Cd22N6Sb5Sr17 in P4/mmm
functional: ML-r2SCAN meta-GGA
predicted band gap: 0.00 eV